Al15TlSb2O9F40 (P1) by ML-r2SCAN+rVV10 -> shear modulus 66 GPa
LaNiSn (C2/m) by ML-r2SCAN -> shear modulus 33.0 GPa
Mg3Zr2Se2O5 (R3m) by ML-r2SCAN -> shear modulus 63 GPa
LuScAs2O8 (P6_3/mmc) by ML-r2SCAN -> shear modulus 55 GPa